Learned estimates of DFT results (not first-principles results)

[ML-HSE06] tetragonal Cs3Cd2Cl7 (space group I4/mmm): electronic dielectric constant = 2.9
[ML-HSE06] Cu2HfO3 (space group C2): electronic dielectric constant = 4.7
[ML-r2SCANh] monoclinic Bi2ScRhO6 (space group P21/c): electronic dielectric constant = 6.7
[ML-HSE06] Ga4AsP3 (space group P-43m): electronic dielectric constant = 9
[ML-HSE06] SrYAuTeSe2 (space group Cmcm): electronic dielectric constant = 7.3
[ML-r²SCAN] triclinic C12H9NO3 (space group P-1): clamped-ion permittivity ε∞ computed with the r2SCAN functional = 3.2
[ML-r2SCANh] triclinic CsRuClO6 (space group P-1): electronic dielectric constant = 3.2
[ML-r²SCAN] monoclinic Li3ScCl6 (space group C2): clamped-ion permittivity ε∞ computed with the r2SCAN functional = 3.0
[ML-HSE06, on the structure from r2SCAN+U] monoclinic CaTiBr5 (space group C2/c): electronic dielectric constant = 3.5
[ML-HSE06] Cr2CeRuO6 (space group I4/m): electronic dielectric constant = 7.4
[ML-r²SCAN] cubic La2Pd2O7 (space group Fd-3m): electronic dielectric constant = 9
[ML-r²SCAN] monoclinic KHg2Cl5 (space group P21/m): electronic dielectric constant = 3.4